Learned estimates of DFT results (not calculations):

According to ML-HSE06 + SOC, the InxGa1−xAs (x = 0.75)/Al0.8125Ga0.1875As0.4375Sb0.5625 heterojunction on InP(001) (remark: this method failed a lab check) has a VBO (In0.75Ga0.25As − Al0.8125Ga0.1875As0.4375Sb0.5625) of -0.05 eV.
According to ML-HSE, monoclinic Si2GeC3O6 (No. 6) has a predicted band gap E_g of 4.20 eV.
According to ML-r²SCAN with HSE06's shift, Si0.67Mg0.25Al0.08O1.71 glass (remark: a learned potential made the glass; this method failed a lab check) has a predicted Tauc gap of 6.37 eV.
At the ML-r²SCAN+rVV10 level, Bi0.35N0.44O0.09H0.12 glass (1.671 g/cc) (remark: a learned potential made the glass) shows a formation energy per atom of -0.10 eV/atom.
At the ML-r²SCAN+rVV10 level, a film of germanium(100) on Zr3Te(110) (remark: this method failed a lab check) shows a work of separation of 3.41 J/m^2.
At the ML-r²SCAN level, LaRh3/SiGe(110) shows an energy per unit interface area of -1.18 J/m^2.
At the ML-r²SCAN level, a-SiO2 covered by CaTc (remark: a learned potential made the glass; this method failed a lab check) shows an effective work function of the metal on the dielectric of 3.00 eV.
According to ML-r²SCAN+rVV10, hexagonal TiH4NO8 (No. 176) has an electron effective mass of 8.4 mₑ.
According to ML-r²SCAN, a (101) slab of tetragonal In5Ge3 (indium germanide) (No. 139) has a workfunction of 4.11 eV.
According to ML-HSE06 + SOC, the MgS1−xSex (x = 0.4375)/zinc selenide heterojunction on InP(001) (remark: this method failed a lab check) has a CBO (ZnSe − MgS0.5625Se0.4375) of -0.62 eV.
At the ML-DD-RSH-CAM level, the point defect Se_{Sb} in monoclinic Tb3SbSe3 (No. 12) (remark: further charges may be stable; 4f levels left out) shows a (0/+) defect level above the top of the valence band of 0.58 eV.
According to ML-GGA-PBEsol, trigonal Hf2TaN3 (hafnium tantalum nitride) (No. 164) has a bulk modulus of 309 GPa.
According to an ML model of a dielectric-dependent hybrid + SOC, β-Ga2O3/β-AlIn0.25Ga0.75O3 on β-Al0.5Ga1.5O3(−201) (remark: this method failed a lab check) has a CBO (β-AlIn0.25Ga0.75O3 − β-Ga2O3) of 0.62 eV.
At the ML-r²SCAN level, tetragonal ScO2 (scandium oxide) (No. 139) shows an electron effective mass of 0.93 mₑ.
At the ML-r²SCAN+rVV10 level, a (01-12) slab of rhombohedral PtO2 (platinum oxide) (No. 166) shows a valence band maximum below the vacuum level of 6.70 eV.
According to ML-r²SCAN, the I impurity in Ru at T = 500 K has a segregation free energy at grain boundaries (ΔF_seg) of -1.46 eV.
According to ML-HSE, monoclinic La3Y2VC6 (lanthanum yttrium vanadium carbide) (No. 12) has a predicted band gap E_g of 0.00 eV.
At the ML-r²SCAN+rVV10 level, the Ti3C2Cl2/1L tungsten disulfide junction shows an energy per unit area to separate the interface into unrelaxed slabs of 0.29 J/m^2.
According to ML-r²SCAN with HSE06 band edges, niobium-germanium/gallium nitride (000-1) (remark: this method failed a lab check) has a Schottky barrier to the conduction band of 0.82 eV.
At the ML-r²SCAN+rVV10 with HSE06 band edges level, the copper gallium telluride (110)/CuRhO2(10-14) heterointerface shows a VBO (CuGaTe2 − CuRhO2) of 0.72 eV.
At the ML-r²SCAN level, orthorhombic ZnPt3O7 (zinc platinum oxide) (No. 62) shows an electron effective mass of 1.44 mₑ.
According to ML-GGA-PBEsol, tetragonal YTi5N2 (yttrium titanium nitride) (No. 115) has a bulk modulus of 140 GPa.
According to an ML model of a learned potential, Ga0.19Si0.49Sb0.04S0.28 glass has a volumetric mass density of 3.32 g/cc.
At the ML-r²SCAN+rVV10 with HSE06 band edges level, P63/mmc La(0001) on P212121 ZnO2H2(001) (remark: this method failed a lab check) shows a Schottky barrier to the conduction band of 0.52 eV.
At the ML-r²SCAN level, a dilute Mn dopant in body-centered cubic W shows a solution energy relative to the elemental solute of 0.63 eV.
According to ML-r²SCAN, a (40-1) slab of monoclinic La3Mg7Ir4 intermetallic (No. 12) has a workfunction of 3.20 eV.
At the ML-r²SCAN+rVV10 level, silicon boron oxynitride glass (B/(Si+B) = 0.21, N/(N+O) = 0.95) (remark: a learned potential made the glass) shows a formation energy per atom of -1.12 eV/atom.
At the ML-r²SCAN+rVV10 level, lead(111) bonded to vanadium nitride (110) (rock salt structure) (remark: this method failed a lab check) shows a work of separation of 1.53 J/m^2.
At the ML-r²SCAN with HSE06 band edges level, Tm on Se's site in RbNbSe2 (Pnma) (in the growth that favours it most) (remark: further charges may be stable) shows a defect formation energy at mid-gap of 3.48 eV.
According to an ML model of the study of adsorption in HSE06+D4 (starting from r²SCAN's structures), the (110) surface of Zr8C4N3 (C2/m) has a S* adsorption energy ΔE_ads (hybrid DFT, HSE06+D4) of -3.63 eV.
At the ML-r²SCAN+rVV10 level, monolayer InSe on Ag(110) shows an energy per unit area to separate the interface into unrelaxed slabs of 0.62 J/m^2.
At the ML-HSE level, Mg0.21S0.79 glass (remark: a learned potential made the glass) shows a predicted bandgap without tail states of 2.98 eV.